Estimated by a model fitted to DFT

[ML-HSE06] rhombohedral YOF in #166, diffusion of interstitial vanadium, charge state +2: migration barrier = 1.92 eV
[estimated HSE06] LiTaO3, Sb atom at an interstitial site carrying total charge -1, rhombohedral: migration energy = 0.87 eV